Calculated results with some random noise added

approximate HSE06 predicts that N on O's site next to Si on Hf's site in m-HfO2 has a pair binding energy (N_O(-1) + Si_Hf(0) → N_O–Si_Hf(-1)) of 0.38 eV.
approximate HSE06 gives N on the Si sublattice adjacent to Al occupying one Si site in silicon an association energy for Al_Si(-1) + N_Si(0) → Al_Si–N_Si(-1) of 0.94 eV.